Estimates, from a fitted model

# ML-estimated total thermal conductivity [W/(m K)]; ML-estimated atomic volume [Å³]; ML-estimated elastic modulus E [GPa]; ML-estimated melting temperature [K]
HfRhSb is 10 20.0 180 2031
Bi0.93As0.07 is 7.3 33.9 38 545
AgNaTe is 0.61 25.6 33 1060
Nd3In3Fe2O12 is 4.1 13.12 170 1860
orthorhombic Pb0.82Sn0.18S (Pnma) is 0.60 25.8 55 1103
trigonal Yb0.2Gd0.8Mg2Sb2 (P-3m1) is 2.5 27.9 72 1495
cuprous fluoride is 2.3 13.38 37 867
PrSbS2O is 1.7 21.5 74 1332
Si3N3.5616B0.1484O0.22 is 26 11.37 290 2116
Cd0.92Be0.08Te is 2.1 32.3 40 1229
YbScSe3 is 1.3 24.1 78 1673
BaNb4.8Ta1.2O16 is 1.5 13.19 160 1701
TmS6O3 is 1.9 21.0 30 646
ordered BrCs0.5Li0.5 is 0.60 32.4 21 781
MnAsSe2.7O0.3 is 1.8 23.5 39 844
LiZnSb0.85P0.15 is 2.9 20.2 78 1101
CaCl1.96Br0.04 is 2.5 28.2 31 1055
BeSiP2 is 65 16.54 170 1990
SrMg2Bi2 is 3.8 31.6 59 1251
Ba3Al8Ge3S21 is 0.9 23.0 56 1340
Fm-3m AgPO2 is 1.5 13.73 46 864
Zr0.9Ti0.1CoSb is 12 18.46 200 1875
ClPd is 5.7 20.4 31 723
Na0.98Rb0.02Cl is 5.0 22.8 35 1040